Surrogate-model predictions

Compound, Functional, Remark, Work of separation (WoS) [J/m^2]
hexagonal nickel arsenide (101̄0) on a C15 YPt₂(110) substrate, surrogate r²SCAN+rVV10, -, 2.2
cubic niobium monoxide (100) on a tetragonal magnesium silicon arsenide (101) substrate, surrogate r²SCAN+rVV10, this method failed a lab check: work of separation, 2.4